Machine-learning estimates, not calculations

α-Al2O3 (R-3c), complex of a Zr atom occupying an Al site and a Cr interstitial; ML-HSE06; binding energy of the +4 complex: -1.18 eV
monoclinic ZrO2, C on O's site next to S on O's site; ML-HSE06; binding energy of the +2 complex: 1.52 eV
monoclinic HfO2, nearest-neighbor pair of a chromium atom at an interstitial site and tungsten substituting for hafnium; estimated HSE06; binding energy associated with W_Hf(0) + Cr_i(0) → W_Hf–Cr_i(0): 0.62 eV
zincite (ZnO), P on O's site next to interstitial Co; surrogate HSE06; binding energy (positive if they attract) (Fermi level at mid-gap): 1.36 eV
germanium, N_i defect as a nearest neighbour of Sn substituting for Ge; estimated HSE06; complex binding energy, Sn_Ge(0) + N_i(-1) → Sn_Ge–N_i(-1): 0.08 eV
C (Fd-3m), first-neighbour pair formed by a single Ag atom replacing C and the K interstitial; surrogate HSE06; reaction energy gain for Ag_C(0) + K_i(+1) → Ag_C–K_i(+1): 1.88 eV
HfZrO4 (Pc), Sr_Zr-W_Hf pair, an ordered alloy; estimated HSE06; charge-conserving binding energy for Sr_Zr(-2) + W_Hf(+1) → Sr_Zr–W_Hf(-1): 0.64 eV
silicon, 1NN complex of one Pt atom in place of a host Si atom with the Cl interstitial; ML-predicted HSE06; binding energy (positive if they attract) (Pt_Si(-1) + Cl_i(+1) → Pt_Si–Cl_i(0)): 1.23 eV
cubic In2O3, 1NN complex of the Zr_In substitutional defect with the O-on-In substitution; ML-predicted HSE06; binding energy of the 0 complex: 0.98 eV
beta-Ga2O3 (C2/m), P on O's site next to S on O's site; estimated HSE06; fixed-charge binding energy for P_O(-1) + S_O(0) → P_O–S_O(-1): 0.06 eV
hexagonal La2O3, complex of the V_O defect and Mn at an interstitial site at nearest-neighbour separation; ML-estimated HSE06; reaction energy gain for v_O(+2) + Mn_i(+1) → v_O–Mn_i(+3): 0.32 eV
hexagonal GaN, nearest-neighbor pair of the N vacancy and In on the Ga site; ML-predicted HSE06; binding energy (positive if they attract) (between neutral defects): 0.75 eV
sphalerite-type CdTe, Ag on Cd's site next to Mg on Cd's site; ML-predicted HSE06; neutral-state association energy: 0.05 eV
zinc-blende GaAs, magnesium in place of one gallium atom paired with a Ni_i interstitial; ML-HSE06; E_B (neutral): 0.77 eV
wurtzite AlN, Mn occupying one Al site and one Sn atom in place of a host Al atom side by side; ML-predicted HSE06; binding energy (positive if they attract) (Mn_Al(+2) + Sn_Al(+1) → Mn_Al–Sn_Al(+3)): -1.05 eV
rutile GeO2, substitutional carbon on the oxygen sublattice paired with phosphorus substituting for germanium; estimated HSE06; binding energy associated with C_O(-2) + P_Ge(+1) → C_O–P_Ge(-1): 1.71 eV